antifluorite K2S(110) on a tetragonal AlInAs2(100) [zincblende (110)] substrate was studied in ML-r2SCAN+rVV10 with HSE06 band edges, where its valence offset (film less substrate) equals -1.97 eV.
Within ML-DFT (r2SCAN), melt-quenched amorphous Si0.65Sc0.35O1.825 (remark: a learned potential made the glass) is found to have a formation energy of -3.14 eV/atom.
Within ML-r2SCAN+rVV10, a neutral vacancy on the Br sublattice (V_Br) in Cs4BaBr3 (P4/mmm) (Br-rich limit) is found to have a formation energy of 4.16 eV.
60.1GeO₂–17.5Ta₂O₅–13.3La₂O₃–9.1Al₂O₃ glass (mol%) was studied in ML-DFT (r2SCAN) (remark: a learned potential made the glass), where its static dielectric constant equals 12.8.
Within ML-DFT (r2SCAN), the Y2Ni2BiTe4(10-12) surface (P63/mmc) is found to have a surface energy of 0.50 J/m2.
Within ML-r2SCAN+rVV10, amorphous Al47Si34Y15B4 oxide (remark: a learned potential made the glass) is found to have a density of 3.13 g/cm³.
Within ML-DFT (r2SCAN), Ba10Mg3Si3Ag2C2 (P1) is found to have a plasma frequency of 1.06 eV.
Within ML-DFT (r2SCAN), HfO2 with a crystalline Hf3Al metal gate (remark: a learned potential made the glass; this method failed a lab check) is found to have an effective work function of 3.56 eV.